The (010) surface of AmF3 [Pnma] (from the bulk band edges) was studied in ML-HSE06 hybrid DFT, where its E_vac − E_VBM equals 8.10 eV.

Within ML-r2SCAN meta-GGA, a (010) slab of V2Pd3S8 [Pbam] (from the bulk band edges) is found to have an E_vac − E_VBM of 5.92 eV.

A (100) slab of BaLaAgTe2S [Cmcm] (from the bulk band edges) was studied in ML-HSE06 hybrid DFT, where its E_vac − E_VBM equals 4.78 eV.

Within ML-HSE06 hybrid DFT, a (10-1) slab of BaGeS3 [C2/m] (from the bulk band edges) is found to have an E_vac − E_VBM of 6.07 eV.

A (101) slab of Hf2Pd2InBi [I-42d] (from the bulk band edges) was studied in ML-r2SCAN meta-GGA, where its E_vac − E_VBM equals 4.14 eV.

Within ML-r²SCAN+rVV10, the (10-1) surface of Si2H4CuN8O2 [P-1] (from the bulk band edges) is found to have an E_vac − E_VBM of 6.35 eV.

A (011) slab of hafnium diselenide [Pnma] (from the bulk band edges) was studied in ML-r²SCAN+rVV10, where its E_vac − E_VBM equals 5.81 eV.

Within ML-r2SCAN meta-GGA, a (101) slab of CaB12C2 [Imma] (from the bulk band edges) is found to have an E_vac − E_VBM of 5.14 eV.

Within ML-r²SCAN+rVV10, a (10-14) slab of LiCd2In2AgS6 [R-3m] (from the bulk band edges) is found to have an E_vac − E_VBM of 5.35 eV.

A (001) slab of scandium vanadate [P2_1/c] (from the bulk band edges) was studied in ML-HSE06 hybrid DFT, where its E_vac − E_VBM equals 8.82 eV.

Within ML-HSE06 hybrid DFT, a (103) slab of Tl2MgO4 [Pnma] (from the bulk band edges) is found to have an E_vac − E_VBM of 7.31 eV.

The (001) surface of CaBaO4 [Cmcm] (from the bulk band edges) was studied in ML-HSE06 hybrid DFT, where its E_vac − E_VBM equals 4.92 eV.

Within ML-HSE06 hybrid DFT, a (110) slab of KSbOS [Aem2] (from the bulk band edges) is found to have an E_vac − E_VBM of 4.56 eV.

Within ML-r2SCAN meta-GGA, a (110) slab of ZnHf2O5 [Cmcm] (from the bulk band edges) is found to have an E_vac − E_VBM of 6.83 eV.

Within ML-r2SCAN meta-GGA, the (10-11) surface of K6IrO12 [R-3] (from the bulk band edges) is found to have an E_vac − E_VBM of 4.33 eV.

Within ML-r²SCAN+U, a (001) slab of KNaTi2Ni2F14 [P2/m] (from the bulk band edges) is found to have an E_vac − E_VBM of 7.61 eV.

Within ML-r2SCAN meta-GGA, a (011) slab of Mg5Se4O [Immm] (from the bulk band edges) is found to have an E_vac − E_VBM of 5.45 eV.

Within ML-r²SCAN+rVV10, the (211) surface of MgS [Pm-3m] (from the bulk band edges) is found to have an E_vac − E_VBM of 5.57 eV.

A (010) slab of Cs2MnO2 [Ibam] (from the bulk band edges) was studied in ML-r²SCAN+U, where its E_vac − E_VBM equals 1.74 eV.

Within ML-r2SCAN meta-GGA, a (2-1-12) slab of ScAlTeO6 [P312] (from the bulk band edges) is found to have an E_vac − E_VBM of 7.96 eV.

The (110) surface of VAsAu2O8 [C2/c] (from the bulk band edges) was studied in ML-r2SCAN meta-GGA, where its E_vac − E_VBM equals 8.07 eV.

Within ML-r²SCAN+rVV10, a (310) slab of K2Zn2ZrS5 [Cmc2_1] (from the bulk band edges) is found to have an E_vac − E_VBM of 5.24 eV.

A (110) slab of KFeMo2O8 [Pnc2] (from the bulk band edges) was studied in ML-HSE06 hybrid DFT, where its E_vac − E_VBM equals 8.78 eV.

The (10-2) surface of SrBi2B4O10 [P21/c] (from the bulk band edges) was studied in ML-HSE06 hybrid DFT, where its E_vac − E_VBM equals 6.58 eV.